Estimates, from a fitted model

For each compound: ML-estimated lattice constant c [angstroms]; ML-estimated melting point [K]; ML-estimated thermal conductivity [W/(cm K)]; ML-estimated Hill shear modulus [GPa]
LiNi2H7Ru [P63/mmc] is 7.05, 809, 0.144, 39.6
CsNa2ScP2O8 [P-3m1] is 8.16, 1477, 0.0195, 40.1
Ca2Mg17 [P63/mmc] is 8.75, 880, 0.496, 21.1
DySi4Pt4 [I41/acd] is 9.61, 1756, 0.161, 66
DyAl4Ir6 [P-6m2] is 6.15, 2149, 0.213, 92
RbCsPdC2 [P-3m1] is 5.51, 1049, 0.0197, 12.4
DyCo4As2 [P42/mnm] is 4.091, 1541, 0.052, 63
LiCaAl3P4 [I41/a] is 12.38, 1670, 0.0350, 41.2
Sr4Nb3Zn3O15 [P63/m] is 7.70, 1841, 0.0200, 57
F4S2Sm3 [I4/mmm] is 8.45, 1870, 0.0307, 54
Ca2SnTe2Se2 [I4/mmm] is 11.23, 1241, 0.0082, 14.7
Nd2MnZnO5 [I4/mcm] is 9.52, 1869, 0.0233, 63
Ba2PrNbS6 [I4/m] is 13.38, 1782, 0.0075, 25.9
AgAsCl6 [P42/mcm] is 14.27, 378, 0.0070, 6.2
Ti2Bi2S2O5 [I4/mmm] is 12.68, 1365, 0.0155, 49.8
Tm4Si2Se3O7 [I41/amd] is 9.59, 1900, 0.0264, 58
Sm5Fe2B6 [R-3m] is 15.27, 1731, 0.0412, 61
Nb0.92Pd0.08Cr2 [P63/mmc] is 8.61, 1973, 0.200, 78
ScNiS2 [P3m1] is 7.87, 1539, 0.0407, 38.6
CsTe4Y [P4/nbm] is 9.27, 1257, 0.0086, 15.9
Ba5S3 [I4/mcm] is 13.52, 1544, 0.0321, 12.6
Rb3O [P63/mcm] is 9.05, 638, 0.130, 2.53
Nd3N0.1Al2.9NiGe2 [P-62m] is 5.33, 1598, 0.069, 47.4
K2Na4Ni2O5 [P42/mnm] is 8.21, 1108, 0.0175, 18.0